Estimated by a model fitted to DFT

Ge on Si's site next to Nb on Si's site in ZrSiO4 [I41/amd] was studied in estimated HSE06 (remark: shallow levels aren't counted), where its ε(1-/0) − E_v equals 5.46 eV.

Mn on Hf's site next to Ti on Hf's site in monoclinic HfO2 [P21/c] was studied in surrogate HSE06 (remark: shallow levels aren't counted), where its ε(0/1+) − E_v equals 1.09 eV.

The Co–Na complex (Co_i–Na_i) in diamond cubic elemental silicon [Fd-3m] was studied in estimated HSE06 (remark: shallow levels aren't counted), where its ε(1+/2+) − E_v equals 0.71 eV.

Ca on Zr's site next to Fe on Zr's site in monoclinic ZrO2 [P21/c] was studied in estimated HSE06 (remark: shallow levels aren't counted), where its ε(0/1+) − E_v equals 0.72 eV.